* amorphous Mg47Si39Ta14 oxide: ML-r2SCAN (remark: a learned potential made the glass) predicted electronic band gap taking tail states into account 4.14 eV
* amorphous Si0.59Sc0.3La0.11O1.795: ML-r2SCAN (remark: a learned potential made the glass) predicted electronic band gap taking tail states into account 4.36 eV
* amorphous Ga0.63Al0.27Sc0.1O1.5: ML-HSE06 (remark: a learned potential made the glass) predicted electronic band gap taking tail states into account 4.49 eV
* amorphous Sb27Se73: ML-r²SCAN+D3 (remark: a learned potential made the glass) predicted band gap Eg excluding band-tail states 0.98 eV
* amorphous Ga0.27Si0.18As0.06Te0.14S0.35: ML-r²SCAN+D3 (remark: a learned potential made the glass) predicted band gap Eg excluding band-tail states 1.81 eV
* amorphous Mg0.64Ge0.3Ti0.06O1.36: ML-r2SCAN (remark: a learned potential made the glass) predicted electronic band gap taking tail states into account 3.51 eV
* amorphous SiAlOxNy (Si:Al = 57:43, O:N = 84:16): ML-r2SCAN (remark: a learned potential made the glass) predicted electronic band gap taking tail states into account 3.82 eV
* amorphous Ga75Ta25 oxynitride with 18% N: ML-r2SCAN (remark: a learned potential made the glass) predicted electronic band gap taking tail states into account 2.95 eV
* amorphous Se0.7As0.2Ga0.1: ML-r²SCAN+D3 (remark: a learned potential made the glass) predicted band gap Eg excluding band-tail states 1.48 eV
* amorphous La41Al39Ti20 oxide: ML-r2SCAN (remark: a learned potential made the glass) predicted electronic band gap taking tail states into account 3.68 eV
* amorphous La0.52Mg0.48O1.26: ML-HSE06 (remark: a learned potential made the glass) predicted electronic band gap taking tail states into account 4.61 eV
* amorphous Si0.11Sb0.1Te0.79: ML-r²SCAN+D3 (remark: a learned potential made the glass) predicted band gap Eg excluding band-tail states 0.99 eV
* amorphous SiYTaOxNy (Si:Y:Ta = 48:36:16, O:N = 83:17): ML-r2SCAN (remark: a learned potential made the glass) predicted electronic band gap taking tail states into account 3.32 eV
* amorphous As oxynitride with 32% N: ML-r2SCAN (remark: a learned potential made the glass) predicted electronic band gap taking tail states into account 2.37 eV
* amorphous Ga0.07Ge0.06As0.27Te0.33S0.27: ML-r²SCAN+D3 (remark: a learned potential made the glass) predicted band gap Eg excluding band-tail states 1.26 eV
* amorphous Ge0.44Sb0.04Se0.24S0.28: ML-r²SCAN+D3 (remark: a learned potential made the glass) predicted band gap Eg excluding band-tail states 1.60 eV
* amorphous Ge0.37Si0.2Se0.43: ML-HSE06 (remark: a learned potential made the glass) predicted band gap Eg excluding band-tail states 1.82 eV
* amorphous Si13Sb8Te79: ML-HSE06 (remark: a learned potential made the glass) predicted band gap Eg excluding band-tail states 1.34 eV
* amorphous Si0.06Te0.06Se0.12S0.76: ML-HSE06 (remark: a learned potential made the glass) predicted band gap Eg excluding band-tail states 2.74 eV
* amorphous La59Se30Ti11 oxide: ML-r2SCAN (remark: a learned potential made the glass) predicted electronic band gap taking tail states into account 3.41 eV
* amorphous Mg43Al33Se24 oxide: ML-HSE06 (remark: a learned potential made the glass) predicted electronic band gap taking tail states into account 4.71 eV
* amorphous Ge0.15As0.09Te0.76: ML-r²SCAN+D3 (remark: a learned potential made the glass) predicted band gap Eg excluding band-tail states 0.95 eV
* amorphous Ga7Si12Se81: ML-r²SCAN+D3 (remark: a learned potential made the glass) predicted band gap Eg excluding band-tail states 1.62 eV
* amorphous Ga0.09Si0.24As0.22Te0.3S0.15: ML-HSE06 (remark: a learned potential made the glass) predicted band gap Eg excluding band-tail states 1.83 eV